Estimated by a model fitted to DFT

We ran ML-estimated HSE06 on one Ta atom in place of a host Hf atom adjacent to Ti substituting for Hf in monoclinic HfO2 and found that its energy released by the reaction Ta_Hf(-1) + Ti_Hf(-1) → Ta_Hf–Ti_Hf(-2) is 0.01 eV. We ran ML-estimated HSE06 on the nearest-neighbour pair of substitutional C on the Ge site and one Cu atom in an interstitial position in diamond-cubic Ge and found that its binding energy at E_F = mid-gap is 0.03 eV. We ran ML-predicted HSE06 on Na at an interstitial site with the Ga_Si substitutional defect as its nearest neighbour in 4H-SiC and found that its E_B (neutral) is 3.58 eV. When I at a site normally held by O adjacent to Zr on the Zn sublattice in wurtzite ZnO (P63mc) is calculated with estimated HSE06, the association energy for I_O(+1) + Zr_Zn(+2) + 2 e⁻ → I_O–Zr_Zn(+1) is -0.87 eV. We ran ML-predicted HSE06 on the C_Zr substitutional defect paired with one As atom in place of a host O atom at nearest-neighbour distance in monoclinic ZrO2 and found that its binding energy for E_F pinned at the conduction band's bottom is 0.98 eV. When Y on Ga's site next to a vacancy of O in β-Ga2O3 (C2/m) is calculated with surrogate HSE06, the defect-pair binding energy for Y_Ga(0) + v_O(+2) → Y_Ga–v_O(+2) is 0.21 eV. We ran estimated HSE06 on the Sc_Al substitutional defect paired with Na at an interstitial site at nearest-neighbour distance in 2H-AlN and found that its binding energy for E_F pinned at the conduction band's bottom is 0.84 eV. When S on N's site next to interstitial F in wurtzite GaN is calculated with surrogate HSE06, the binding energy (attraction positive) for S_N(+1) + F_i(+1) → S_N–F_i(+2) is -0.28 eV. When substitutional Na on the Si site adjacent to Ga on the Si sublattice in β-Si3N4 is calculated with surrogate HSE06, the energy gain upon Ga_Si(-1) + Na_Si(-1) → Ga_Si–Na_Si(-2) is -0.22 eV. When O occupying one Si site immediately neighbouring an extra Ni atom between lattice sites in diamond cubic Si (Fd-3m) is calculated with estimated HSE06, the complex binding energy for total charge +1 is 0.61 eV. We ran ML-estimated HSE06 on the Al_C-In_C complex in C (Fd-3m) and found that its binding energy (positive if they attract) (between neutral defects) is 3.93 eV. When the nearest-neighbour pair of P at a site normally held by F and one C atom in place of a host F atom in fluorite CaF2 is calculated with ML-estimated HSE06, the stabilization energy of the pair in C_F(-2) + P_F(-2) → C_F–P_F(-4) is -0.85 eV. We ran ML-HSE06 on the nearest-neighbour configuration of H at an interstitial site and Li substituting for Al in sapphire (Al2O3) and found that its pair binding energy for a Fermi level at the valence band's top is 0.37 eV. When F on O's site next to P on Y's site in cubic Y2O3 (Ia-3) is calculated with ML-predicted HSE06, the energy lowering upon pairing, F_O(+1) + P_Y(-2) → F_O–P_Y(-1) is 1.26 eV. We ran ML-estimated HSE06 on the first-neighbour pair formed by an interstitial H atom and a single Cd atom replacing Si in α-quartz SiO2 (P3221) and found that its E_B (neutral) is 6.17 eV. We ran estimated HSE06 on one Ca atom in place of a host Cd atom immediately neighbouring P substituting for Te in zinc-blende CdTe (F-43m) and found that its defect-pair binding energy for Ca_Cd(0) + P_Te(+1) → Ca_Cd–P_Te(+1) is 0.39 eV. We ran ML-HSE06 on the 1NN complex of N occupying one S site with one Ag atom in place of a host Mo atom in bulk 2H-MoS2 and found that its binding energy (positive if they attract) (Ag_Mo(-1) + N_S(-1) → Ag_Mo–N_S(-2)) is -0.02 eV. We ran ML-predicted HSE06 on interstitial F in the first coordination shell of a vacant O site in bixbyite In2O3 and found that its energy gain upon v_O(+2) + F_i(-1) → v_O–F_i(+1) is 1.51 eV. We ran surrogate HSE06 on C replacing a P atom paired with a V_Ga vacancy in zinc-blende GaP and found that its neutral-state association energy is 1.02 eV. We ran surrogate HSE06 on a single F atom replacing O adjacent to interstitial Cu in bixbyite Sc2O3 and found that its complex binding energy for total charge +3 is -0.49 eV. We ran ML-HSE06 on a complex of an Al_Ge substitution and a Ni atom at an interstitial site in rutile GeO2 and found that its binding energy (positive if they attract) (Al_Ge(-1) + Ni_i(+2) → Al_Ge–Ni_i(+1)) is 1.12 eV. When the Ga_As-Re_Ga complex in zinc-blende GaAs (F-43m) is calculated with ML-estimated HSE06, the binding energy (positive if they attract) (Ga_As(-2) + Re_Ga(0) → Ga_As–Re_Ga(-2)) is 0.77 eV. We ran ML-HSE06 on a single Ga atom replacing B adjacent to substitutional Y on the B site in cubic BN and found that its binding energy when E_F lies at the valence band's top is 0.29 eV. When the P_Zn-C_i pair in zinc-blende ZnTe is calculated with estimated HSE06, the fixed-charge binding energy for P_Zn(-1) + C_i(0) → P_Zn–C_i(-1) is 1.54 eV.